Estimates, from a fitted model

# ML-estimated zero-frequency dielectric constant; ML-estimated energy of formation [eV/atom]
MoSO5: 9.7, -1.60
NbTiGdS6: 35.5, -1.53
BaCa3O4: 17.1, -3.16
Nb0.89Ta0.11AgO3: 202, -2.08
NaGeBO4: 6.3, -2.32
CoZr3O8: 22.7, -3.15
ScCsCl4: 7.4, -2.44
orthorhombic ZrNa2O3 (Cmcm): 13.8, -2.88
trigonal GeH2 (P-3m1): 6.5, 0.15
YZn2O5: 11.1, -2.11
Al6Zn4O13: 8.6, -2.94
Ta2Ca5Sb2O15: 23.2, -2.93
Ba3Ca0.98Sr0.02Nb2O9: 44.2, -3.27
PCl5: 4.28, -0.75
Li0.15Na0.85F: 5.8, -3.01
Cs3F9SrZr: 7.6, -3.71
PbMo0.94W0.06O4: 28.4, -1.81
PrBa4B3O10: 12.3, -3.17
Sr3LaTa1.5Nb1.5O12: 38.1, -3.34
TaAgOF4: 14.5, -2.72
Ba5ZnO6: 23.6, -2.70
AlCu2LaSr2O7: 18.9, -2.63
Na2MgGe5O12: 9.2, -2.15
NbAlBa2O6: 22.2, -3.32